Approximate values from a learned model for known or invented materials (not first-principles results)

[ML-r2SCAN+rVV10] ordered Cd0.5Zn0.5Cl2 [C2/m, #12]: directionally averaged lattice thermal conductivity κl at 300 K for a monoisotopic composition (Peierls–Boltzmann equation, r2SCAN) = 1.64 W/m·K
[ML-r2SCAN+rVV10] InAl2Sb3 [Cmc21, #36], at 300 K: lattice contribution to thermal conductivity in the isotopically pure limit = 15.1 W/m·K
[ML-r²SCAN] Ba2CaWO6 [P21/c, #14]: directionally averaged lattice thermal conductivity κl at 300 K for a monoisotopic composition (Peierls–Boltzmann equation, r2SCAN) = 1.67 W/m·K
[ML-r2SCAN+rVV10] Al9In3SbAs3Se12 [Cm, #8], at 300 K: lattice contribution to thermal conductivity in the isotopically pure limit = 4.1 W/m·K
[ML-r²SCAN] Ba4BeS5 [I-4, #82], at 300 K: lattice contribution to thermal conductivity in the isotopically pure limit = 1.56 W/m·K
[ML-r²SCAN] Sr2LaPaO6 [P21/c], at 300 K: lattice contribution to thermal conductivity in the isotopically pure limit = 2.15 W/m·K
[ML-r²SCAN] ScGa(BSe3)2 [R-3, #148], at 300 K: lattice contribution to thermal conductivity in the isotopically pure limit = 2.07 W/m·K
[ML-r²SCAN] Li4BiHO3Te [Pmm2, #25], temperature: 300: directionally averaged lattice thermal conductivity κl at 300 K for a monoisotopic composition (Peierls–Boltzmann equation, r2SCAN) = 3.9 W/m·K
[ML-r2SCAN+rVV10] La2Nd3Ga5N10 [P-42m, #111]: directionally averaged lattice thermal conductivity κl at 300 K for a monoisotopic composition (Peierls–Boltzmann equation, r2SCAN) = 2.92 W/m·K
[ML-r²SCAN] CdGa2Se2S2 [P21, #4], at 300 K: lattice contribution to thermal conductivity in the isotopically pure limit = 5.0 W/m·K
[ML-r²SCAN] CaSn3O7 [R-3m], temperature: 300: directionally averaged lattice thermal conductivity κl at 300 K for a monoisotopic composition (Peierls–Boltzmann equation, r2SCAN) = 7.9 W/m·K
[ML-r²SCAN] Ca2MgO3 [Cmc21]: directionally averaged lattice thermal conductivity κl at 300 K for a monoisotopic composition (Peierls–Boltzmann equation, r2SCAN) = 14.8 W/m·K
[ML-r2SCAN+rVV10] Ag2In2Te3S [C2]: directionally averaged lattice thermal conductivity κl at 300 K for a monoisotopic composition (Peierls–Boltzmann equation, r2SCAN) = 0.85 W/m·K
[ML-r2SCAN+rVV10] BaCrPd2F9 [P-6m2, #187], at 300 K: lattice contribution to thermal conductivity in the isotopically pure limit = 1.90 W/m·K
[ML-r²SCAN] NiZnAs2O7 [P21/c, #14]: directionally averaged lattice thermal conductivity κl at 300 K for a monoisotopic composition (Peierls–Boltzmann equation, r2SCAN) = 3.3 W/m·K
[ML-r²SCAN] ZnMgCr4S8 [F-43m, #216], at 300 K: lattice contribution to thermal conductivity in the isotopically pure limit = 18.1 W/m·K